According to ML-r2SCAN+U, Ca1 Mo1 O6 Sr1 Zn1 in No. 2 has a formation energy of -2.58 eV per atom.